Output of a DFT surrogate for possibly hypothetical materials:

Task: estimate the ML-DFT (r2SCAN) result for the neutral W vacancy (V(W)) in strontium tungsten oxide SrWO4 (P2/c, #13) (W-rich).
Answer: ΔEf 13.4 eV

Q: What does ML-DFT (r2SCAN) give for the lanthanum rhodium aluminum arsenide LaRh6AlAs3 (P-6m2, #187)?
A: The incompressibility is 188 GPa.

Q: What does ML-hybrid DFT (HSE06) give for interstitial Nb in AcNbMoRh2O10 (P42/nmc) (remark: further charges may be stable)?
A: The charge-state transition level (+/0) referenced to the VBM is 1.4 eV.

Q: What does ML-DFT (PBEsol) give for the scandium copper oxide Sc6Cu2O (C2/m, #12)?
A: The incompressibility is 90 GPa.

Q: What does ML-DFT (r2SCAN) give for Ti4Pd5Sb5 (I-4)?
A: The incompressibility is 115 GPa.

Task: estimate the ML-DFT (r2SCAN) result for the scandium zirconium tantalum carbide Sc2ZrTa2C4 (Pm, #6).
Answer: incompressibility 190 GPa

Q: What does ML-DFT (r2SCAN) give for Pt3AgFeIn2Zn3 (R-3, #148)?
A: The plasma energy is 4.0 eV.

Task: estimate the ML-r2SCAN+rVV10 with HSE06 band edges result for Pnma Sb2S3(100) on I4/mmm Ca4Sb2O(001).
Answer: valence band offset Ev(film) − Ev(substrate) -1.5 eV

Q: What does ML-DFT (r2SCAN) give for the (110) surface of MgB2SnN4 (Pmn21)?
A: The E_vac − E_VBM is 5.1 eV.

Q: What does ML-r2SCAN+rVV10 give for Sb(0001) on YAlO3(001) (orthorhombic perovskite structure) (remark: this method failed a lab check)?
A: The interface separation energy is 0.4 J/m².

Q: What does an ML model of a dielectric-dependent hybrid with spin–orbit coupling give for the junction between PbZr0.25Ge0.75O3 and SrTiO3, coherently strained to (001)-oriented AgSbO3 (remark: this method failed a lab check)?
A: The conduction band offset Ec(second layer) − Ec(first layer) is -0.3 eV.

Task: estimate the ML-DFT (r2SCAN) result for the (110) face of Te6Rh (Cmcm, #63).
Answer: WF 4.7 eV

Q: What does ML-DFT (r2SCAN) give for the (11-21) face of ruthenium nitride RuN (P-6m2, #187)?
A: The adsorption energy of NH3 calculated with the r²SCAN functional is -1.3 eV.

Task: estimate the ML-DD-RSH-CAM result for H in an interstitial position (H(i)) in In4MgP4Te (P3m1, #156) (remark: further charges may be stable).
Answer: charge-state transition level (0/-) referenced to the VBM 1.0 eV

Task: estimate the ML-r2SCAN+U+rVV10 result for Mg(NO3)2 (P21/c).
Answer: estimated E_gap 4.0 eV

Task: estimate the ML-r2SCAN+rVV10 result for NbCu3Te2Se2 (Cmm2, #35).
Answer: mean κ_lat at 300 K with no phonon–isotope scattering (r2SCAN phonon BTE) 6 W/mK

Q: What does ML-DFT (r2SCAN) give for the cesium lutetium magnesium telluride CsLuMgTe3 (Cmcm, #63)?
A: The modulus of elasticity in shear is 12 GPa.

Task: estimate the ML-DFT (r2SCAN) result for Zn5Ga2PdAu6 (Pmmm).
Answer: estimated E_gap 0.0 eV

Q: What does ML-DFT (r2SCAN) give for Ba3Ti8Zn5Cu8 intermetallic (R3m, #160)?
A: The estimated E_gap is 0.0 eV.

Task: estimate the ML-hybrid DFT (HSE06) result for CsSiNH4F14 (P2, #3).
Answer: estimated E_gap 6.9 eV

Q: What does ML-r2SCAN+U give for the strontium chromium niobium oxide Sr2CrNbO6 (P63/mmc, #194)?
A: The direction-averaged coefficient of linear thermal expansion (CLTE) at 300 K is 9 ppm/K.

Q: What does ML-r2SCAN+rVV10 give for SrIBr2 (C2/m, #12)?
A: The CBM effective mass is 2.1 m0.

Task: estimate the ML-DFT (r2SCAN) result for the HfO2–AlZn interface (remark: a learned potential made the glass; this method failed a lab check).
Answer: effective gate work function φm,eff 3.5 eV

Task: estimate the ML-r2SCAN+rVV10 result for the (001) face of ZrBi intermetallic (Fm-3m, #225).
Answer: WF 4.2 eV

Q: What does ML-r2SCAN+rVV10 with HSE06 band edges give for Pt(111) on a brookite-structured TiO2(001) substrate?
A: The Schottky barrier height for electrons is 1.2 eV.

Task: estimate the ML-DFT (r2SCAN) result for the ZrC/Si(111) metal-semiconductor junction, with S segregation.
Answer: interfacial energy γ 0.4 J/m²

Q: What does ML-r2SCAN+rVV10 give for the InAs(110) [F-43m]/PtTe2(0001) [P-3m1] interface (remark: this method failed a lab check)?
A: The work of separation per unit area is 0.4 J/m².

Q: What does ML-hybrid DFT (HSE06) give for B on the Sn site (B(Sn)) in SnMg2SiP4 (I-4, #82) (remark: further charges may be stable)?
A: The charge-state transition level (0/-) referenced to the VBM is 0.3 eV.

Task: estimate the ML-r2SCAN+rVV10 with HSE06 band edges result for P63/m Si3N4(11-20) on F-43m TiPtGe(110).
Answer: valence band offset Ev(film) − Ev(substrate) -2.0 eV

Q: What does ML-DFT (r2SCAN) give for the samarium silver uranium oxide SmAgUO5 (Pmmm, #47)?
A: The CBM effective mass is 13 m0.

Q: What does ML-RPBE give for the (001) surface of Be6In4IrPdO12 (C2/m)?
A: The RPBE ΔE_ads(*Cl) is -0.5 eV.

Q: What does ML-r2SCAN+rVV10 give for the (10-1) face of Pb5H5CoN5O3 (P-1, #2) (from the bulk band edges)?
A: The E_vac − E_VBM is 4.0 eV.